Machine-learning estimates, not calculations

4H-SiC in P63mc, Ga on Si's site next to Pd on Si's site / ML-HSE06 / binding energy E_b (> 0 is attractive) for (Ga_Si-Pd_Si)³⁻ from Ga_Si⁻ + Pd_Si²⁻ -0.86 eV
wurtzite gallium nitride, O interstitial defect adjacent to Mn replacing Ga / ML-predicted HSE06 / binding energy E_b (> 0 is attractive) for (Mn_Ga-Oᵢ)²⁻ from Mn_Ga⁻ + Oᵢ⁻ 0.76 eV
cubic calcium fluoride in Fm3̄m, Cu interstitial defect adjacent to As replacing F / ML-estimated HSE06 / binding energy E_b (> 0 is attractive) for Fermi level at the conduction band minimum 0.28 eV
cubic boron nitride, Ni interstitial defect adjacent to a vacancy on the N sublattice / surrogate HSE06 / binding energy E_b (> 0 is attractive) for neutral pair from neutral constituents 4.07 eV
zinc-blende gallium arsenide in F4̄3m, H interstitial defect adjacent to Be replacing Ga / surrogate HSE06 / binding energy E_b (> 0 is attractive) for neutral pair from neutral constituents 2.09 eV
monoclinic IGZO in P2/m, vacancy on the Ga sublattice adjacent to I replacing O, ordered arrangement of the alloy atoms / ML-estimated HSE06 / binding energy E_b (> 0 is attractive) for (I_O-V_Ga)²⁻ from I_O⁺ + V_Ga³⁻ 2.78 eV
bixbyite scandium oxide, migration of the F_O–V_O pair, +3 charge state / ML-predicted HSE06 / migration barrier 1.03 eV
sinoite (disilicon dinitride oxide), I replacing N adjacent to F replacing O / ML-predicted HSE06 / binding energy E_b (> 0 is attractive) for Fermi level at the valence band maximum -0.83 eV
c-silicon, vanadium interstitial defect adjacent to Cl at a substitutional site / surrogate HSE06 (remark: shallow levels aren't counted) / (+/0) charge transition level above the VBM 0.67 eV
alpha-alumina in R3̄c, C interstitial defect adjacent to Si replacing Al / surrogate HSE06 / binding energy E_b (> 0 is attractive) for (Si_Al-Cᵢ)⁻ from Si_Al⁺ + Cᵢ²⁻ 1.64 eV
zinc-blende indium phosphide in F4̄3m, O interstitial defect adjacent to a Mn interstitial defect / estimated HSE06 (remark: shallow levels aren't counted) / (2+/+) charge transition level below the CBM 0.93 eV
zincite (zinc oxide), Li interstitial defect adjacent to Zr replacing Zn / ML-HSE06 / binding energy E_b (> 0 is attractive) for (Zr_Zn-Liᵢ)³⁺ from Zr_Zn²⁺ + Liᵢ⁺ -0.95 eV
α-beryllium oxide, Zn replacing Be adjacent to F replacing O / estimated HSE06 / binding energy E_b (> 0 is attractive) for (F_O-Zn_Be)³⁻ from F_O⁻ + Zn_Be²⁻ 1.66 eV
w-aluminum nitride, Ti replacing Al adjacent to Mn replacing Al / estimated HSE06 / binding energy E_b (> 0 is attractive) for (Mn_Al-Ti_Al)⁰ from Mn_Al⁻ + Ti_Al⁺ 0.77 eV
zinc-blende CdTe in F-43m, O on Te's site next to W on Cd's site / ML-predicted HSE06 (remark: shallow levels aren't counted) / (+/0) charge transition level above the VBM 0.98 eV
C in Fd-3m, Sb on C's site next to a vacancy of C / surrogate HSE06 (remark: shallow levels aren't counted) / (0/-) charge transition level above the VBM 2.26 eV
alpha-quartz SiO2 in P3221, Ga on Si's site next to Lu on Si's site / estimated HSE06 (remark: shallow levels aren't counted) / (0/-) charge transition level above the VBM 1.86 eV
β-silicon nitride, antisite N on the Si sublattice adjacent to Mg replacing Si / surrogate HSE06 / binding energy E_b (> 0 is attractive) for (Mg_Si-N_Si)²⁺ from Mg_Si⁰ + N_Si²⁺ 1.88 eV
In2O3 in Ia-3, W migration by the interstitial mechanism, bixbyite, charge +4 / ML-predicted HSE06 / migration barrier 1.77 eV
monoclinic hafnium oxide in P2₁/c, Mn interstitial defect adjacent to Ti replacing Hf / estimated HSE06 / binding energy E_b (> 0 is attractive) for (Ti_Hf-Mnᵢ)³⁺ from Ti_Hf⁰ + Mnᵢ³⁺ 0.72 eV
zinc-blende gallium antimonide, Co interstitial defect adjacent to B replacing Ga / surrogate HSE06 / binding energy E_b (> 0 is attractive) for (B_Ga-Coᵢ)⁺ from B_Ga⁰ + Coᵢ⁺ 0.05 eV
cuprite (cuprous oxide), Co interstitial defect adjacent to Cl replacing O / ML-HSE06 / binding energy E_b (> 0 is attractive) for (Cl_O-Coᵢ)⁻ from Cl_O⁻ + Coᵢ⁰ 0.24 eV
zinc-blende Si₀.₅Ge₀.₅, Sr replacing Si adjacent to Pd replacing Ge, ordered arrangement of the alloy atoms / ML-HSE06 / binding energy E_b (> 0 is attractive) for neutral pair from neutral constituents 1.06 eV
monoclinic ordered Hf₀.₅Zr₀.₅O₂ in Pc, K interstitial defect adjacent to Mg replacing Zr, ordered arrangement of the alloy atoms / ML-estimated HSE06 / binding energy E_b (> 0 is attractive) for (Mg_Zr-Kᵢ)⁺ from Mg_Zr⁰ + Kᵢ⁺ 0.74 eV
rutile germanium dioxide, C interstitial migration, -2 charge state / ML-HSE06 / migration barrier 1.79 eV
ZrSiO4 in I41/amd, O on Zr's site next to Si on O's site / estimated HSE06 (remark: shallow levels aren't counted) / (2-/4-) charge transition level above the VBM 5.1 eV
diamond-cubic Ge in Fd-3m, interstitial N next to interstitial O / ML-estimated HSE06 (remark: shallow levels aren't counted) / (+/0) charge transition level above the VBM 0.61 eV
rhombohedral lanthanum aluminate in R3̄c, Sn replacing La adjacent to Mo replacing La / ML-predicted HSE06 (remark: shallow levels aren't counted) / (+/-) charge transition level above the VBM 3.76 eV
zinc-blende ZnSe in F4̄3m, O interstitial defect adjacent to N replacing Se / estimated HSE06 (remark: shallow levels aren't counted) / (0/-) charge transition level below the CBM 1.71 eV
monoclinic zirconia, Sn replacing Zr adjacent to Nb replacing Zr / ML-HSE06 (remark: shallow levels aren't counted) / (-/2-) charge transition level above the VBM 4.16 eV
periclase (magnesium oxide), vacancy on the O sublattice adjacent to Zn replacing Mg / ML-estimated HSE06 / binding energy E_b (> 0 is attractive) for (Zn_Mg-V_O)⁻ from Zn_Mg⁻ + V_O⁰ 0.88 eV
orthorhombic yttrium fluoride, Fe interstitial migration, +1 charge state / ML-HSE06 / migration barrier 0.93 eV